A fitted model's guesses for known or invented materials (not simulated directly)

formula & symmetry & case & method & remark & result \\
\hline
SrZr5O11 & P21/c & (011) surface & ML-r2SCAN & - & surface energy 1.16 J m-2 \\
Pd2Co13 & P-1 & (2 1 2) slab & ML-r2SCAN & - & work function 4.88 eV \\
amorphous Zn50W50 oxynitride with 64% N & - & - & ML-r2SCAN & a learned potential made the glass & ε(0) 16.5 \\
BaF2 & Fm-3m & at 300 K & ML-r2SCAN & - & isotopically pure lattice thermal conductivity 7.8 W m⁻¹ K⁻¹ \\
amorphous Y0.8Nd0.2O1.5 on 4H-SiC & - & - & ML-r2SCAN with hybrid band edges & a learned potential made the glass; this method failed a lab check; 4f levels left out & conduction band offset (CBO, barrier for electrons) -0.16 eV \\
Si0.63B0.23Al0.1Zr0.04O0.918N0.612 glass & - & - & ML-r2SCAN+rVV10 & a learned potential made the glass & Young modulus 121 GPa \\
BiMg2AuTe & Pnma & - & ML-GW (G0W0@r2SCAN) & - & predicted electronic band gap 0.65 eV \\
SnLu6Sr6Rb8Te7O42 & R-3 & - & ML-r2SCAN, quasi-harmonic to first order & - & r2SCAN-calculated average linear thermal expansivity at T = 300 K 8.1 10⁻⁶/K \\
Tl3InNiP4Pt15 & F-43m & - & ML-HSE06 & - & predicted electronic band gap 0.00 eV \\
InLiPoSe & I41/acd & - & ML-r2SCAN+rVV10 & - & electron effective mass 0.155 m₀ \\
Pt5Pd7ZrLa3 & P3m1 & - & ML-r2SCAN & - & elastic shear modulus 51 GPa \\
GaAu6Na2 & P-3m1 & - & ML-r2SCAN & - & plasma energy 5.51 eV \\